# Estimates from a network trained on simulations for materials that may not exist (not first-principles results)

formula	method	remark	EWF [eV]
largely disordered Tl3Ti deposited on hafnium silicate	ML-r²SCAN	a learned potential made the glass; this method failed a lab check	4.0
crystalline PdW on amorphous ZrO2	ML-r²SCAN	a learned potential made the glass; this method failed a lab check	4.2
Nb3Ba deposited on zirconia	ML-r²SCAN	a learned potential made the glass; this method failed a lab check	3.6
Ni3Ru on amorphous ZrO2	ML-r²SCAN	a learned potential made the glass; this method failed a lab check	4.4
InMg deposited on zirconia, with 2 interfacial O atoms per nm²	ML-r²SCAN	a learned potential made the glass; this method failed a lab check	3.6
Ti3Ba on amorphous ZrO2	ML-r²SCAN	a learned potential made the glass; this method failed a lab check	3.5
crystalline Nb3TiC4 on amorphous HfSiO4	ML-r²SCAN	a learned potential made the glass; this method failed a lab check	4.5
crystalline PtTc deposited on hafnium oxide	ML-r²SCAN	a learned potential made the glass; this method failed a lab check	4.7